# Values estimated by a neural network (not simulated directly)

Calculations on rhombohedral Fe2Co2In (R-3m) with ML-r2SCAN meta-GGA yield a plasma frequency of 6.12 eV.

Calculations on ScH2 on N-terminated diamond(001) with ML-r2SCAN meta-GGA yield an interface energy of 1.21 J/m².

With ML-r2SCAN meta-GGA, we obtain for orthorhombic NiMnFeS4 (Imma) a shear modulus of 38.1 GPa.

With ML-r2SCAN on a learned potential's paths, we obtain for Bi diffusion via vacancies in tetragonal BiGaN2 (P-4m2) (ion charge: 3, path: the easiest) a migration barrier of 1.42 eV.